A fitted model's guesses

* Zr2AgCd intermetallic (space group #123): ML-r2SCAN shear modulus 34.2 GPa
* MnCuAuGa intermetallic (space group #216): ML-r2SCAN shear modulus 22.8 GPa
* ordered BiSb0.5P0.5 (space group #194): ML-r2SCAN shear modulus 23.6 GPa
* Ta2Ni2OsSi (space group P-6m2): ML-r2SCAN shear modulus 96 GPa
* Ba2CdGe3O9 (space group #185): ML-r2SCAN shear modulus 36.1 GPa
* SrMg2SnS4 (strontium magnesium tin sulfide) (space group #20): ML-r2SCAN shear modulus 26.1 GPa
* Zr4SeO (space group #99): ML-r2SCAN+rVV10 shear modulus 61 GPa
* PdPt5Au (space group P3m1): ML-PBEsol shear modulus 58 GPa
* Y14Ga2NiTe6Se5 (space group P4mm): ML-PBEsol shear modulus 40.5 GPa
* Fe3S5 (space group P4/mmm): ML-r2SCAN shear modulus 46.3 GPa
* Rb2Hg2Te2S (space group #12): ML-r2SCAN+rVV10 shear modulus 9.8 GPa
* Zr6In2Ag7Sn intermetallic (space group #139): ML-r2SCAN shear modulus 41.1 GPa
* KTlBiF6 (potassium thallium bismuth fluoride) (space group #3): ML-r2SCAN shear modulus 13.9 GPa
* Pd12O6BrCl11 (space group C2): ML-r2SCAN shear modulus 13.2 GPa
* Rb3Sr2CeO6 (rubidium strontium cerium oxide) (space group #12): ML-r2SCAN shear modulus 31.8 GPa
* MgHgGe2P4 (space group #82): ML-r2SCAN shear modulus 38.2 GPa